{"compound": "tetragonal ordered Hg₀.₂₅Mg₀.₇₅Se", "space_group": "P-4m2", "system": "Dy_Hg center, in the growth limit that most favours this defect", "method": "ML-r²SCAN+rVV10 with HSE06 band edges", "remark": "further charges may be stable", "formation energy with Fermi level at valence band top (charge +1) [eV]": -0.27}
{"compound": "Na2Cd3S6", "space_group": "P1", "system": "Cd on S's site, in the growth that favours it most", "method": "ML-r²SCAN+rVV10 with HSE06 band edges", "remark": "further charges may be stable", "formation energy with Fermi level at valence band top (charge +1) [eV]": 1.01}
{"compound": "monoclinic Ga₂ScNd₉O₁₈", "space_group": "P2₁/m", "system": "Mg_Nd center, in the growth limit that most favours this defect", "method": "ML-r²SCAN with HSE06 band edges", "remark": "further charges may be stable", "formation energy with Fermi level at valence band top (charge +1) [eV]": 1.58}
{"compound": "Sc2S3", "space_group": "C2/m", "system": "Cl on S's site, in the growth that favours it most", "method": "ML-r²SCAN with HSE06 band edges", "remark": "further charges may be stable", "formation energy with Fermi level at valence band top (charge +1) [eV]": -1.48}
{"compound": "orthorhombic Cr₂Ni₃O₈", "space_group": "C222₁", "system": "Oᵢ center, in the growth limit that most favours this defect", "method": "ML-r²SCAN with HSE06 band edges", "remark": "further charges may be stable", "formation energy with Fermi level at valence band top (charge +1) [eV]": 1.81}
{"compound": "hexagonal CuLa₃SiSe₇", "space_group": "P6₃", "system": "Zn_Cu center, in the growth limit that most favours this defect", "method": "ML-r²SCAN+rVV10 with HSE06 band edges", "remark": "further charges may be stable", "formation energy with Fermi level at valence band top (charge +1) [eV]": -0.79}
{"compound": "Tl2TeO3", "space_group": "P21/c", "system": "C on O's site, in the growth that favours it most", "method": "ML-r²SCAN+rVV10 with HSE06 band edges", "remark": "further charges may be stable", "formation energy with Fermi level at valence band top (charge +1) [eV]": 3.52}
{"compound": "monoclinic HfO₂", "space_group": "P2₁/c", "system": "H_O center, in the growth limit that most favours this defect", "method": "ML-r²SCAN with HSE06 band edges", "remark": "further charges may be stable", "formation energy with Fermi level at valence band top (charge +1) [eV]": -3.53}
{"compound": "monoclinic CdAg₂SiS₄", "space_group": "Pc", "system": "Au_Cd center, in the growth limit that most favours this defect", "method": "ML-r²SCAN+rVV10 with HSE06 band edges", "remark": "further charges may be stable", "formation energy with Fermi level at valence band top (charge +1) [eV]": 0.60}
{"compound": "cubic Tm₂BaO₄", "space_group": "Fd-3m", "system": "V_Ba center, in the growth limit that most favours this defect", "method": "ML-r²SCAN with HSE06 band edges", "remark": "further charges may be stable", "formation energy with Fermi level at valence band top (charge +1) [eV]": 3.66}
{"compound": "tetragonal GaAgTe₂", "space_group": "I-42d", "system": "Teᵢ center, in the growth limit that most favours this defect", "method": "ML-r²SCAN with HSE06 band edges", "remark": "further charges may be stable", "formation energy with Fermi level at valence band top (charge +1) [eV]": 1.86}
{"compound": "cubic VCu₃S₄", "space_group": "P-43m", "system": "Sᵢ center, in the growth limit that most favours this defect", "method": "ML-r²SCAN with HSE06 band edges", "remark": "further charges may be stable", "formation energy with Fermi level at valence band top (charge +1) [eV]": 1.58}
{"compound": "monoclinic VMgBiO₅", "space_group": "P2₁/c", "system": "Sn_Bi center, in the growth limit that most favours this defect", "method": "ML-r²SCAN with HSE06 band edges", "remark": "further charges may be stable", "formation energy with Fermi level at valence band top (charge +1) [eV]": -0.75}
{"compound": "rhombohedral YCuO₂", "space_group": "R-3m", "system": "Si_Y center, in the growth limit that most favours this defect", "method": "ML-r²SCAN with HSE06 band edges", "remark": "further charges may be stable", "formation energy with Fermi level at valence band top (charge +1) [eV]": 1.17}
{"compound": "hexagonal CdS", "space_group": "P6₃mc", "system": "V_S center, in the growth limit that most favours this defect", "method": "ML-r²SCAN+rVV10 with HSE06 band edges", "remark": "further charges may be stable", "formation energy with Fermi level at valence band top (charge +1) [eV]": 0.53}
{"compound": "MgGeAs2", "space_group": "I-42d", "system": "Ni on Mg's site, in the growth that favours it most", "method": "ML-r²SCAN with HSE06 band edges", "remark": "further charges may be stable", "formation energy with Fermi level at valence band top (charge +1) [eV]": 1.31}
{"compound": "rhombohedral ordered Mg₀.₅Zn₀.₅Se₀.₅S₀.₅", "space_group": "R3m", "system": "Hᵢ center, in the growth limit that most favours this defect", "method": "ML-r²SCAN with HSE06 band edges", "remark": "further charges may be stable", "formation energy with Fermi level at valence band top (charge +1) [eV]": 0.48}
{"compound": "GeS2", "space_group": "I41/acd", "system": "Al on Ge's site, in the growth that favours it most", "method": "ML-r²SCAN+rVV10 with HSE06 band edges", "remark": "further charges may be stable", "formation energy with Fermi level at valence band top (charge +1) [eV]": 1.10}
{"compound": "monoclinic SnHgAg₂S₄", "space_group": "Pc", "system": "V_Hg center, in the growth limit that most favours this defect", "method": "ML-r²SCAN with HSE06 band edges", "remark": "further charges may be stable", "formation energy with Fermi level at valence band top (charge +1) [eV]": 1.73}
{"compound": "HfSnSe3", "space_group": "Pnma", "system": "F on Se's site, in the growth that favours it most", "method": "ML-r²SCAN+rVV10 with HSE06 band edges", "remark": "further charges may be stable", "formation energy with Fermi level at valence band top (charge +1) [eV]": 0.17}
{"compound": "orthorhombic ScHg₂CuTe₄", "space_group": "Pmn2₁", "system": "Hᵢ center, in the growth limit that most favours this defect", "method": "ML-r²SCAN with HSE06 band edges", "remark": "further charges may be stable", "formation energy with Fermi level at valence band top (charge +1) [eV]": 1.06}
{"compound": "monoclinic FePS", "space_group": "P2₁/c", "system": "F_S center, in the growth limit that most favours this defect", "method": "ML-r²SCAN with HSE06 band edges", "remark": "further charges may be stable", "formation energy with Fermi level at valence band top (charge +1) [eV]": 1.87}
{"compound": "monoclinic Sc₂Sr₂O₅", "space_group": "C2/m", "system": "Cl_O center, in the growth limit that most favours this defect", "method": "ML-r²SCAN with HSE06 band edges", "remark": "further charges may be stable", "formation energy with Fermi level at valence band top (charge +1) [eV]": -2.05}
{"compound": "trigonal BiSiTe₃", "space_group": "P-31m", "system": "F_Te center, in the growth limit that most favours this defect", "method": "ML-r²SCAN+rVV10 with HSE06 band edges", "remark": "further charges may be stable", "formation energy with Fermi level at valence band top (charge +1) [eV]": 0.81}